Cu2O6PdTe (space group C2/c); ML-DFT-r2SCAN; valence-band hole effective mass 5.0 m0
Be8CaCd7O16 (space group I-4); ML-DFT-r2SCAN; electronic part of the relative permittivity (ε_el) 4.01
Se4Te8Ti2V10Zn (space group Pm); ML-DFT-r2SCAN (remark: without LO-TO splitting); highest phonon wavenumber at q = 0 (without LO–TO splitting) 295 cm-1
Bi2Cu(110) surface (space group Pnnm); ML-DFT-r2SCAN; surface formation energy 0.39 J/m^2
MoO33Sb12(010) surface (space group C2); ML-r2SCAN+rVV10; valence band maximum below the vacuum level 7.82 eV
KLiNaPS4 (space group I-4); ML-DFT-r2SCAN; shear modulus G 11.2 GPa
Hf3O7 (space group P21/c); ML-DFT-r2SCAN; formation energy -3.36 eV per atom
Ir (001) coating on Li3PO4 (010); ML-r2SCAN+rVV10 with HSE06 band edges; Φ_Bn 4.58 eV
Cs2PdS8Se4Si5 (space group I4/mcm); ML-DFT-HSE06; formation energy -0.87 eV per atom
sodium tetraselenophosphate (space group Pmn21), neutral P monovacancy, μ_P at the P-rich limit; ML-DFT-r2SCAN; defect formation enthalpy ΔH_f 2.82 eV
amorphous 58.3La2O3-35.9B2O3-5.8TiO2 (mol%); ML-r2SCAN+rVV10 (remark: a learned potential made the glass); elastic modulus 74 GPa
AlCu3Sc2 (space group P4/mmm); ML-DFT-r2SCAN; estimated band gap 0.00 eV
BrI2Zr (space group C2/m); ML-DFT-r2SCAN; formation energy -1.26 eV per atom
LaOF (space group R-3m), F vacancy; ML-DD-RSH-CAM (remark: further charges may be stable); ε(−/0) − E_v 6.48 eV
Ga7O28RhTi8(110) surface (space group P1); ML-DFT-r2SCAN; valence band maximum below the vacuum level 6.25 eV
Rh2ScTe2Y(213) surface (space group I4cm); ML-DFT-r2SCAN; work function φ 3.47 eV